1. amorphous In–S (33 at.% In and 67 at.% S): ML-r²SCAN+rVV10 (remark: a learned potential made the glass) ΔE$_{form}$ -0.5 eV atom⁻¹
2. amorphous Ag20Ga17Se63: ML-r²SCAN+rVV10 (remark: a learned potential made the glass) ΔE$_{form}$ -0.2 eV atom⁻¹
3. amorphous titanium silicon niobium oxide (Si/(Ti+Si+Nb) = 0.13, Nb/(Ti+Si+Nb) = 0.12): ML-r²SCAN+rVV10 (remark: a learned potential made the glass) ΔE$_{form}$ -3.2 eV atom⁻¹
4. amorphous Ge–As–Te–S (7 at.% Ge, 10 at.% As, 71 at.% Te and 12 at.% S): ML-r²SCAN+rVV10 (remark: a learned potential made the glass) ΔE$_{form}$ 0.1 eV atom⁻¹
5. amorphous Fe–W–Co–B (67 at.% Fe, 12 at.% W, 11 at.% Co and 10 at.% B): ML-DFT (r2SCAN) (remark: a learned potential made the glass) ΔE$_{form}$ 0.2 eV atom⁻¹
6. amorphous Ge–Te–Se–S (36 at.% Ge, 20 at.% Te, 28 at.% Se and 16 at.% S): ML-r²SCAN+rVV10 (remark: a learned potential made the glass) ΔE$_{form}$ -0.1 eV atom⁻¹
7. amorphous SrAlON (25.7 at.% Sr, 21.9 at.% Al, 39.8 at.% O and 12.6 at.% N): ML-r²SCAN+rVV10 (remark: a learned potential made the glass) ΔE$_{form}$ -2.7 eV atom⁻¹
8. amorphous Ag27Sb27Se18Te28: ML-r²SCAN+rVV10 (remark: a learned potential made the glass) ΔE$_{form}$ 0.0 eV atom⁻¹
9. amorphous phosphorus gallium indium oxide (Ga/(P+Ga+In) = 0.3, In/(P+Ga+In) = 0.27): ML-r²SCAN+rVV10 (remark: a learned potential made the glass) ΔE$_{form}$ -2.2 eV atom⁻¹
10. amorphous Ge33Y12Se55: ML-r²SCAN+rVV10 (remark: a learned potential made the glass) ΔE$_{form}$ -0.5 eV atom⁻¹
11. amorphous (Zr$_{0.57}$Hf$_{0.43}$)O$_2$: ML-r²SCAN+rVV10 (remark: a learned potential made the glass) ΔE$_{form}$ -3.7 eV atom⁻¹
12. amorphous bismuth tin oxide (Sn/(Bi+Sn) = 0.46): ML-r²SCAN+rVV10 (remark: a learned potential made the glass) ΔE$_{form}$ -1.6 eV atom⁻¹
13. amorphous In53Zn22Si15Hf10 oxide: ML-r²SCAN+rVV10 (remark: a learned potential made the glass) ΔE$_{form}$ -2.2 eV atom⁻¹
14. amorphous SiZrON (37 at.% Si, 2.8 at.% Zr, 21.7 at.% O and 38.6 at.% N): ML-r²SCAN+rVV10 (remark: a learned potential made the glass) ΔE$_{form}$ -1.7 eV atom⁻¹
15. amorphous Ga–Ge–Te (17 at.% Ga, 5 at.% Ge and 78 at.% Te): ML-r²SCAN+rVV10 (remark: a learned potential made the glass) ΔE$_{form}$ -0.1 eV atom⁻¹
16. amorphous Ge9Sb5Te77Se9: ML-r²SCAN+rVV10 (remark: a learned potential made the glass) ΔE$_{form}$ 0.1 eV atom⁻¹
17. amorphous sodium silicon boron zinc oxide (Si/(Na+Si+B+Zn) = 0.31, B/(Na+Si+B+Zn) = 0.18, Zn/(Na+Si+B+Zn) = 0.1): ML-r²SCAN+rVV10 (remark: a learned potential made the glass) ΔE$_{form}$ -2.5 eV atom⁻¹
18. amorphous silicon calcium phosphorus oxide (Ca/(Si+Ca+P) = 0.27, P/(Si+Ca+P) = 0.19): ML-r²SCAN+rVV10 (remark: a learned potential made the glass) ΔE$_{form}$ -3.0 eV atom⁻¹
19. amorphous Al87C13 oxynitride with 11% N: ML-r²SCAN+rVV10 (remark: a learned potential made the glass) ΔE$_{form}$ -2.9 eV atom⁻¹
20. amorphous silicon lanthanum magnesium oxide (La/(Si+La+Mg) = 0.36, Mg/(Si+La+Mg) = 0.19): ML-r²SCAN+rVV10 (remark: a learned potential made the glass) ΔE$_{form}$ -3.3 eV atom⁻¹
21. amorphous yttrium hafnium germanium oxide (Hf/(Y+Hf+Ge) = 0.4, Ge/(Y+Hf+Ge) = 0.06): ML-r²SCAN+rVV10 (remark: a learned potential made the glass) ΔE$_{form}$ -3.7 eV atom⁻¹
22. amorphous gallium magnesium oxide (Mg/(Ga+Mg) = 0.15): ML-r²SCAN+rVV10 (remark: a learned potential made the glass) ΔE$_{form}$ -2.1 eV atom⁻¹
23. amorphous Sb26Ge10S23Te41: ML-r²SCAN+rVV10 (remark: a learned potential made the glass) ΔE$_{form}$ -0.1 eV atom⁻¹
24. amorphous Hf–Sb–Se (31 at.% Hf, 23 at.% Sb and 46 at.% Se): ML-r²SCAN+rVV10 (remark: a learned potential made the glass) ΔE$_{form}$ -0.9 eV atom⁻¹